Predictions of a model fitted to DFT (not first-principles results)

| crystal | symmetry | case | functional | remark | result |
|---|---|---|---|---|---|
| Co2VSi | Fm-3m | (110) surface | ML-r2SCAN | - | energy of adsorption of HCOO (r²SCAN meta-GGA) -2.71 eV |
| Fe₀.₈₈Mo₀.₀₅B₀.₀₇ metallic glass | - | - | ML-r2SCAN | a learned potential made the glass | formation energy E_f 0.14 eV atom⁻¹ |
| CaScMgAl | No. 216 | - | ML-r2SCAN | - | E_f -0.16 eV atom⁻¹ |
| Ta₂Zn | No. 129 | - | ML-r2SCAN | - | predicted band gap 0.00 eV |
| Nb₂V₃ZnO₈(0001) | No. 164 | - | ML-r²SCAN+rVV10 | - | workfunction 4.09 eV |
| Fm-3m CaO(100) on Fd-3m Ge(100), fit 3 | - | - | ML-r²SCAN+rVV10 with HSE06 band edges | - | Ev(film) - Ev(substrate) -3.20 eV |
| amorphous La65Nb35 oxide | - | - | ML-r2SCAN | a learned potential made the glass | dielectric constant κ (static) 23.8 |
| β-Al₁.₂₅In₀.₂₅Y₀.₅S₃/β-Ga₀.₅Al₁.₅O₃, coherently strained to (001)-oriented β-Al₀.₇₅Ga₁.₂₅O₃ | - | - | an ML model of a dielectric-dependent hybrid + spin-orbit coupling | this method failed a lab check | Ec(second layer) - Ec(first layer) 0.83 eV |